Predictions of a model fitted to DFT for known or invented materials (not calculations).

[ML-r2SCAN] CeVMg4Si2 (cerium vanadium magnesium silicide) (P4/mmm, no. 123): largest spin moment within a sphere = 2.1 μB
[ML-r2SCAN] SnTcMoO6 (tin technetium molybdenum oxide) (P4_2nm, no. 102): largest spin moment within a sphere = 1.6 μB
[ML-r2SCAN+U] Pb2ZrVO6 (lead zirconium vanadium oxide) (P-1, no. 2): largest spin moment within a sphere = 0.8 μB
[ML-r2SCAN] intermetallic Zr3MoMn8 (R3m, no. 160): largest spin moment within a sphere = 3.3 μB
[ML-r2SCAN] SeVSn3 (P63/mmc): largest spin moment within a sphere = 1.8 μB
[ML-r2SCAN] CrRh4S8 (chromium rhodium sulfide) (P6_3/mmc, no. 194): largest spin moment within a sphere = 2.6 μB
[ML-r2SCAN] intermetallic BaCu2Ga9 (P6/mmm, no. 191): largest spin moment within a sphere = 0.4 μB
[ML-r2SCAN] Al2Fe2Co10B5 (aluminum iron cobalt boride) (P4/nmm, no. 129): largest spin moment within a sphere = 3.0 μB
[ML-r2SCAN] Zr2Ti2Cr4Si7 (zirconium titanium chromium silicide) (P-3m1, no. 164): largest spin moment within a sphere = 1.8 μB
[ML-r2SCAN+U] Na3Fe3(TaO4)4 (C2/c, no. 15): largest spin moment within a sphere = 4.0 μB
[ML-r2SCAN] WNiCu2 (P4mm): largest spin moment within a sphere = 0.4 μB
[ML-r2SCAN] intermetallic FeNi2Pt2 (I4/mmm, no. 139): largest spin moment within a sphere = 3.3 μB
[ML-r2SCAN] intermetallic Cr3Pd (Pm-3n, no. 223): largest spin moment within a sphere = 2.9 μB
[ML-r2SCAN+U+rVV10] MnSnI4 (C2/m): largest spin moment within a sphere = 4.7 μB
[ML-r2SCAN] LaFeZr2B4 (lanthanum iron zirconium boride) (Cmcm, no. 63): largest spin moment within a sphere = 1.8 μB
[ML-r2SCAN] Zr4RhNiSb2 (zirconium rhodium nickel antimonide) (Pm, no. 6): largest spin moment within a sphere = 0.2 μB
[ML-r2SCAN] Cu2NiSiS4 (Fmm2): largest spin moment within a sphere = 1.1 μB
[ML-r2SCAN+U] Ni5Mo3Pd3O17 (nickel molybdenum palladium oxide) (P2/m, no. 10): largest spin moment within a sphere = 1.7 μB
[ML-r2SCAN] intermetallic VFe3Ga2 (P4/mmm, no. 123): largest spin moment within a sphere = 2.4 μB
[ML-r2SCAN+U] FeV5O7 (iron vanadium oxide) (P2_1/c, no. 14): largest spin moment within a sphere = 3.5 μB
[ML-r2SCAN+rVV10] CrNb2Te6 (C2/m): largest spin moment within a sphere = 3.1 μB
[ML-r2SCAN] intermetallic CoRhRu6 (P4/mmm, no. 123): largest spin moment within a sphere = 1.7 μB
[ML-r2SCAN+U] SrMgVNiF9 (C2/c, no. 15): largest spin moment within a sphere = 1.7 μB
[ML-r2SCAN+U] CrF2 (P42/mnm): largest spin moment within a sphere = 3.2 μB